Surrogate-model predictions

{"compound": "Fm-3m VN(100)/Pm-3m HoTl(100) interface", "method": "ML-predicted r2SCAN+rVV10", "separation work [J m⁻²]": 2.56}
{"compound": "C2/c Cu6Sn5(001)/R-3m Bi4Se3(0001) interface", "method": "ML-predicted r2SCAN+rVV10", "separation work [J m⁻²]": 0.74}
{"compound": "I4/m Zr5Te4(110)/Pm-3m KTaO3(110) interface", "method": "ML-predicted r2SCAN+rVV10", "remark": "this method failed a lab check: work of separation", "separation work [J m⁻²]": 1}
{"compound": "Ca(001) on SiC(110) (zinc blende structure)", "method": "ML-predicted r2SCAN+rVV10", "remark": "this method failed its lab check", "ideal work of separation (W_sep) [J m⁻²]": 2.18}
{"compound": "P6_3/mmc Zr(10-10)/P2/c ScTaO4(110) interface", "method": "ML-predicted r2SCAN+rVV10", "remark": "this method failed a lab check: work of separation", "separation work [J m⁻²]": 2.65}
{"compound": "I4/mmm MoSi2(001)/P2_12_12_1 Ag2GeO3(001) interface", "method": "ML-predicted r2SCAN+rVV10", "remark": "this method failed a lab check: work of separation", "separation work [J m⁻²]": 2.54}
{"compound": "film of Tl(0001) on Mo2N(001)", "method": "ML-predicted r2SCAN+rVV10", "remark": "this method has passed no lab check, and failed one on pairs that react", "ideal work of separation (W_sep) [J m⁻²]": 1.61}
{"compound": "Pm-3m FeNi3(100)/Pbcn W2C(111) interface", "method": "ML-predicted r2SCAN+rVV10", "separation work [J m⁻²]": 4.6}
{"compound": "Pm-3m ScAl3(111)/Ibam Ba2ZnSb2(010) interface", "method": "ML-predicted r2SCAN+rVV10", "remark": "this method failed a lab check: work of separation", "separation work [J m⁻²]": 0.92}
{"compound": "film of CoAl(110) on Pd2Si(0001)", "method": "ML-predicted r2SCAN+rVV10", "remark": "this method has passed no lab check, and failed one on pairs that react", "ideal work of separation (W_sep) [J m⁻²]": 3.27}
{"compound": "F-43m AlP(110)/Fm-3m PbS(100) interface", "method": "ML-predicted r2SCAN+rVV10", "separation work [J m⁻²]": 0.81}
{"compound": "Fm-3m Au(100)/Pm-3m Fe4N(100) interface", "method": "ML-predicted r2SCAN+rVV10", "separation work [J m⁻²]": 3.9}
{"compound": "Pnma CaH2(001) on Fd-3m Ge(111)", "method": "ML-predicted r2SCAN+rVV10", "separation work [J m⁻²]": 1.19}
{"compound": "C2/m NbAs2(10-1)/Fd-3m LiGa(100) interface", "method": "ML-predicted r2SCAN+rVV10", "separation work [J m⁻²]": 1.54}
{"compound": "film of La(111) on CaF2(111)", "method": "ML-predicted r2SCAN+rVV10", "remark": "this method failed a lab check: a work of adhesion's change between two substrates", "ideal work of separation (W_sep) [J m⁻²]": 0.58}
{"compound": "I4/m Nb4N5(100)/P-3m1 PtS2(0001) interface", "method": "ML-predicted r2SCAN+rVV10", "remark": "this method failed a lab check: work of separation", "separation work [J m⁻²]": 1.06}